Estimates for ideal, clean interfaces

| Formula | Functional | Remark | Work of separation (WoS) [J/m²] |
|---|---|---|---|
| titanium nitride (100) [Fm-3m]/dicobalt silicide (001) [Pnma] | ML-predicted r²SCAN+rVV10 | - | 2.4 |
| NdCd(100) [Pm-3m]/ThCu2P2(10-11) [P-3m1] | ML-predicted r²SCAN+rVV10 | this method failed a lab check: work of separation | 2.11 |
| copper indium diselenide (110) [I-42d]/barium titanate (010) [Amm2] | ML-predicted r²SCAN+rVV10 | - | 1.01 |
| zirconia(101) [P42/nmc]/scandium oxysulfide (0001) [P63/mmc] | ML-predicted r²SCAN+rVV10 | - | 2.3 |
| lutetium(10-11) [P63/mmc]/titanium monoxide (201) [C2/m] | ML-predicted r²SCAN+rVV10 | - | 2.58 |
| zinc selenide (110) [F-43m]/ruthenium diarsenide (001) [Pnnm] | ML-predicted r²SCAN+rVV10 | - | 1.06 |
| Pm-3m TbHg(111) on Im-3m Mo(110) | ML-predicted r²SCAN+rVV10 | - | 3.19 |
| cesium dichloroiodide (01-12) [R-3m]/silicon(110) [Fd-3m] | ML-predicted r²SCAN+rVV10 | - | 1.5 |
| rhenium(10-10) [P63/mmc]/barium titanate (100) [P4mm] | ML-predicted r²SCAN+rVV10 | this method failed a lab check: work of separation | 2.61 |
| hafnium digermanide (010) [Cmcm]/copper(II) sulfide (0001) [P63/mmc] | ML-predicted r²SCAN+rVV10 | - | 2.3 |
| P6/mmm BaAg5(10-10) on I-42d MgGeAs2(001) | ML-predicted r²SCAN+rVV10 | this method failed a lab check: work of separation | 1.62 |
| praseodymium(0001) [P63/mmc]/Pt5Se4(001) [P21/c] | ML-predicted r²SCAN+rVV10 | - | 2.85 |